NiZr/a-ZrO$_{2}$ interface by ML-r2SCAN meta-GGA (remark: a learned potential made the glass) => unrelaxed work of separation 3.6 J/m²
Zn$_{3}$Tl/a-ZrO$_{2}$ interface by ML-r2SCAN meta-GGA (remark: a learned potential made the glass) => unrelaxed work of separation 0.5 J/m²
CrMn/a-Al$_{2}$O$_{3}$ interface, with 7 O/nm² at the interface by ML-r2SCAN meta-GGA (remark: a learned potential made the glass) => unrelaxed work of separation 1.9 J/m²
crystalline IrNi on amorphous ZrO2 with 2 O/nm² between them by ML-r2SCAN meta-GGA (remark: a learned potential made the glass) => unrelaxed work of separation 2.0 J/m²
largely disordered Cr$_{3}$Zr/a-ZrO$_{2}$ interface, with 4.5 O/nm² at the interface by ML-r2SCAN meta-GGA (remark: a learned potential made the glass) => unrelaxed work of separation 3.8 J/m²
crystalline IrC/a-HfO$_{2}$ interface by ML-r2SCAN meta-GGA (remark: a learned potential made the glass) => unrelaxed work of separation 1.9 J/m²
largely disordered NiZr/a-ZrO$_{2}$ interface by ML-r2SCAN meta-GGA (remark: a learned potential made the glass) => unrelaxed work of separation 4.2 J/m²
In$_{3}$Al/a-ZrO$_{2}$ interface by ML-r2SCAN meta-GGA (remark: a learned potential made the glass) => unrelaxed work of separation 1.0 J/m²
Zr$_{3}$Mg/a-Al$_{2}$O$_{3}$ interface by ML-r2SCAN meta-GGA (remark: a learned potential made the glass) => unrelaxed work of separation 2.4 J/m²
crystalline Zn$_{3}$TiN$_{4}$/a-HfO$_{2}$ interface, with 4.5 O/nm² at the interface by ML-r2SCAN meta-GGA (remark: a learned potential made the glass) => unrelaxed work of separation 3.5 J/m²
crystalline TaC/a-HfSiO$_{4}$ interface by ML-r2SCAN meta-GGA (remark: a learned potential made the glass) => unrelaxed work of separation 1.3 J/m²
AlSr/a-HfO$_{2}$ interface, with 7 O/nm² at the interface by ML-r2SCAN meta-GGA (remark: a learned potential made the glass) => unrelaxed work of separation 2.9 J/m²
Au3Ti on amorphous SiO2 by ML-r2SCAN meta-GGA (remark: a learned potential made the glass) => unrelaxed work of separation 0.6 J/m²
La3Mo on amorphous HfO2 by ML-r2SCAN meta-GGA (remark: a learned potential made the glass) => unrelaxed work of separation 3.0 J/m²
crystalline Hf$_{3}$TaN$_{4}$/a-Al$_{2}$O$_{3}$ interface by ML-r2SCAN meta-GGA (remark: a learned potential made the glass) => unrelaxed work of separation 1.0 J/m²
Pb$_{3}$Cd/a-Al$_{2}$O$_{3}$ interface by ML-r2SCAN meta-GGA (remark: a learned potential made the glass) => unrelaxed work of separation 0.3 J/m²
crystalline Al3WN4 on amorphous ZrO2 with 4.5 O/nm² between them by ML-r2SCAN meta-GGA (remark: a learned potential made the glass) => unrelaxed work of separation 5.4 J/m²
Pd$_{3}$Ag/a-SiO$_{2}$ interface by ML-r2SCAN meta-GGA (remark: a learned potential made the glass) => unrelaxed work of separation 0.4 J/m²
Hf$_{3}$Sn/a-HfSiO$_{4}$ interface by ML-r2SCAN meta-GGA (remark: a learned potential made the glass) => unrelaxed work of separation 1.7 J/m²
crystalline TiW on amorphous ZrO2 by ML-r2SCAN meta-GGA (remark: a learned potential made the glass) => unrelaxed work of separation 4.1 J/m²
Mo3V on amorphous ZrO2 with 7 O/nm² between them by ML-r2SCAN meta-GGA (remark: a learned potential made the glass) => unrelaxed work of separation 2.9 J/m²
largely disordered CaCr/a-Al$_{2}$O$_{3}$ interface by ML-r2SCAN meta-GGA (remark: a learned potential made the glass) => unrelaxed work of separation 3.3 J/m²
Mg$_{3}$Pt/a-HfSiO$_{4}$ interface by ML-r2SCAN meta-GGA (remark: a learned potential made the glass) => unrelaxed work of separation 1.5 J/m²
crystalline RuZrC$_{2}$/a-HfO$_{2}$ interface, with 7 O/nm² at the interface by ML-r2SCAN meta-GGA (remark: a learned potential made the glass) => unrelaxed work of separation 2.7 J/m²